# ML estimates for real and hypothetical materials (not calculations)

Crystal; Symmetry; Case; Functional; Result
La6RhN5(10-1) slab; C2/m; -; ML-RPBE; nitrogen adsorption energy calculated with the RPBE functional -0.44 eV
Mn9Cu2Ag4Te4Se8(011) slab; P-1; -; ML-RPBE; hydrogen adsorption energy calculated with the RPBE functional 0.61 eV
Ce2Ru3Co3B4; P2/m; (110) surface; ML-r2SCAN; H2O adsorption energy (r2SCAN) -0.94 eV
Mo4TcAs4(001) slab; I4/m; -; ML-RPBE; hydrogen adsorption energy calculated with the RPBE functional -0.30 eV